a film of cubic Al (111) on trigonal Pd₃P₂S₈ (0001) was studied in ML-r2SCAN+rVV10 with HSE06 band edges (remark: this method failed a lab check), where its electron barrier equals 0.5 eV. Within ML-r2SCAN+rVV10 with HSE06 band edges, a film of cubic Mo (100) on rhombohedral CaSnF₆ (112̄0) (remark: this method failed a lab check) is found to have an electron barrier of 1.0 eV. a film of cubic BaMoO₃ (100) on orthorhombic CaSnO₃ (010) was studied in ML-r2SCAN+rVV10 with HSE06 band edges (remark: this method failed a lab check), where its electron barrier equals 0.6 eV. Within ML-r2SCAN+rVV10 with HSE06 band edges, a film of orthorhombic TaB (111) on rhombohedral MgPSe₃ (0001) (remark: this method failed a lab check) is found to have an electron barrier of 1.5 eV. Within ML-r2SCAN+rVV10 with HSE06 band edges, a film of cubic PdCu₃ (111) on rhombohedral MgTiO₃ (0001) (remark: this method failed a lab check) is found to have an electron barrier of 2.0 eV. a film of cubic TmMg (110) on tetragonal AlInAs₂ (100) [zincblende (110)] was studied in ML-r2SCAN+rVV10 with HSE06 band edges (remark: this method failed a lab check; 4f levels left out), where its electron barrier equals 0.4 eV. Within ML-r2SCAN+rVV10 with HSE06 band edges, Fm-3m Ag(111) on P-3m1 AgScSe2(10-12) (remark: this method failed a lab check) is found to have an electron barrier of 0.5 eV. Within ML-r2SCAN+rVV10 with HSE06 band edges, a film of tetragonal Nb₃Si₂ (110) on tetragonal AgAlTe₂ (110) (remark: this method failed a lab check) is found to have an electron barrier of 0.9 eV. a film of rhombohedral PtCoO₂ (011̄2) on trigonal Ba₅Nb₄O₁₅ (0001) was studied in ML-r2SCAN+rVV10 with HSE06 band edges (remark: this method failed a lab check), where its electron barrier equals 1.2 eV. Fm-3m Pt(111) on R-3m SrCN2(01-12), fit 4 was studied in ML-r2SCAN+rVV10 with HSE06 band edges (remark: this method failed a lab check), where its electron barrier equals 2.7 eV. a film of cubic ScAl₃ (110) on tetragonal ZnP₂ (001) was studied in ML-r2SCAN+rVV10 with HSE06 band edges (remark: this method failed a lab check), where its electron barrier equals 0.8 eV. a film of cubic LaZn (110) on triclinic Ca₂V₂O₇ (001) was studied in ML-r2SCAN+rVV10 with HSE06 band edges (remark: this method failed a lab check), where its electron barrier equals 0.5 eV.